Within ML-r²SCAN, FeCrSi3 (I-4m2) is found to have a plasmonic quality factor −ε1/ε2 at 633 nm of 0.04.
Within ML-r²SCAN, neutral V_Ru in CrHo₂Ru (Immm) (under ruthenium-rich conditions) (remark: 4f moments left out) is found to have a change in net magnetisation of 0.15 μ_B.
AgCrO₄Sn (Imma) (T/K = 300) was studied in ML-r2SCAN+U, where its heat-capacity-weighted anharmonic linewidth (% of frequency) equals 1.78.
La₃MoN₅ (I4/mcm) was studied in ML-r²SCAN, where its non-SOC r2SCAN band gap equals 1.05 eV.
Br₆GeLuRb (P312) was studied in ML-r²SCAN, where its non-SOC r2SCAN band gap equals 3.91 eV.
Within ML-r²SCAN, InSr₄Zn₂ (P3̄) is found to have an imaginary part of the interband dielectric function at 0.5 eV of 70.
Within ML-r2SCAN+rVV10, Rb2Cd2Te2O (C2/m) is found to have an electron DOS mass mde of 0.239 m0.
Within ML-r2SCAN+rVV10, ZnMn3Te4 (Cccm) is found to have a splitting between the top valence band and the next same-spin band of 0.013 eV.
Br₄Cd₃Cl₂I₆Sn₃ (P1̄) was studied in ML-r2SCAN + SOC, where its valence-band spin-splitting coefficient α equals 0.0000 eV Å.
Within ML-r²SCAN, Al₄Co₂GaZr (I4/mmm) is found to have a reflectivity for light of wavelength 550 nm of 46.2 %.
Ni2Pt6Te (C2/m) was studied in ML-PBEsol, where its energy gain of the FM state over the most stable alternative spin configuration equals 0 meV per magnetic atom.
Within ML-r2SCAN shifted to the HSE06 gap, Ag2BaSrF6 (P4/n) is found to have a real part of the complex refractive index at 589 nm of 1.61.
HgHo₂O₄ (C2/m) was studied in ML-r²SCAN, where its vibrational free energy at 298 K equals 16 meV/atom.
BIr₈NiSnZn₂Zr₅ (P6̄m2) was studied in ML-r²SCAN, where its modulus of elasticity in tension equals 209 GPa.
GeIrMg₄ (C2/c) was studied in ML-r²SCAN, where its ε′(633 nm) equals 0.0.
Within ML-r²SCAN, Al₁₀Fe₂MoNi₅Pt₂ (I4/mmm) is found to have a spin polarization of the density of states at the Fermi level of -1 %.
Within ML-r²SCAN, Ca₃O₆Se (R3̄) is found to have a polaron mass for holes of 11.6 m0.
Al₂Er₆Se (Fm3̄m) was studied in ML-r²SCAN, where its CIELAB lightness L* equals 78.9.
Ba2MgAg2Ge4SbAu9 (P-4m2) was studied in ML-r²SCAN, where its minimum plasma energy ħω_p equals 3.16 eV.
Within ML-r2SCAN+rVV10, Be₃Cs₆S₆SeTe (C2/m) is found to have an energy separation to the next conduction band of 0.43 eV.
Within ML-HSE06, As₂Ba₂O₉Sn (Cc) is found to have a ρ of 5.26 g/cm³.
Within ML-r2SCAN shifted to the HSE06 gap, CsNp(SO4)2 (P-3) is found to have a Δn at 589 nm of 0.0127.
AuCr₂In (Cmcm) was studied in ML-r²SCAN, where its maximum plasma energy ħω_p equals 4.24 eV.
Within ML-r2SCAN+rVV10, BiBr₁₂Sc₆Tl (P2₁/c) is found to have an estimated band gap volume deformation potential of 0.65 eV.
Ge₃Ni₁₂Sn₃Zn₁₀Zr₁₁ (P4̄m2) was studied in ML-r²SCAN, where its imaginary part of the interband dielectric function at 0.75 eV equals 32.5.
the InₓGa₁₋ₓAs (x = 0.625)/InₓGa₁₋ₓP (x = 0.5) heterojunction, strained to InP (001) was studied in ML-HSE06 + SOC, where its estimated band gap of In₀.₅Ga₀.₅P equals 1.37 eV.
K₂S₅Si₂ (C2/c) (T/K = 300) was studied in ML-r2SCAN+rVV10, where its thermal diffusivity α (lattice only) equals 0.371 mm²/s.
CsNaFe2Cl8 (C2/m) was studied in ML-r2SCAN+U+rVV10 shifted to the HSE06 gap, where its Abbe value equals 17.0.
Within ML-r2SCAN shifted to the HSE06 gap, As₆Ba₃MgNp₂ (C2/m) is found to have a theoretical maximum power conversion efficiency of a 0.5 μm thick solar cell from direct absorption of 23.6 %.
Within ML-r²SCAN, Fe3RhIr2 (Cmmm) is found to have a minimum plasma energy ħω_p of 2.72 eV.
Within ML-r²SCAN, Hf₆Ru₅V (Cmmm) is found to have a single-crystal elastic constant C66 of 80.7 GPa.
Within ML-r2SCAN+rVV10 shifted to the HSE06 gap, As₄SnSr₄ (P4₂/nmc) is found to have a Δn at 589 nm of 0.153.